Calculated results with some random noise added

At the approximate DFT-HSE06 level, the (Si_Ga + Ge_Ga) complex in monoclinic Ga2O3 (remark: at or just beyond a band edge in HSE06) shows a (2+/0) thermodynamic transition level above the valence band edge of 4.45 eV. According to approximate DFT-HSE06, Mg on Al's site next to N on O's site in θ-Al2O3 (C2/m) (remark: Mg_Al–N_O(+3) has rearranged away from the named sites; the host may rearrange around Mg_Al–N_O(+3)) has a (3+/2+) thermodynamic transition level above the valence band edge of 0.33 eV. At the approximate DFT-HSE06 level, P on C's site next to interstitial H in 4H-SiC (P63mc) shows a (2+/0) thermodynamic transition level above the valence band edge of 1.58 eV. According to approximate DFT-HSE06, the (Ta_Hf + Ga_Hf) complex in ZrHfO4 (#7) (an ordered alloy) has a (1−/2−) thermodynamic transition level above the valence band edge of 5.57 eV. According to approximate DFT-HSE06, the (Va_Hf + P_Si) complex in HfSiO4 (#141) (remark: P_Si–v_Hf(-5) may not be converged; P_Si–v_Hf can rearrange into a lower defect) has a (3−/5−) thermodynamic transition level above the valence band edge of 6.72 eV. At the approximate DFT-HSE06 level, Sc on Hf's site next to Ti on Hf's site in HfO2 (Pca21) (remark: some electrons of Sc_Hf–Ti_Hf(-6) may be the host's own; Sc_Hf–Ti_Hf(-6) may not be converged) shows a (3−/6−) thermodynamic transition level above the valence band edge of 6 eV. At the approximate DFT-HSE06 level, the (Li_i + Ga_As) complex in cubic GaAs shows a (1+/0) thermodynamic transition level above the valence band edge of 0.26 eV. At the approximate DFT-HSE06 level, C on N's site next to Mg on Si's site in beta-Si3N4 (P63/m) (remark: C_N–Mg_Si can rearrange into a lower defect) shows a (0/1−) thermodynamic transition level above the valence band edge of 1.88 eV.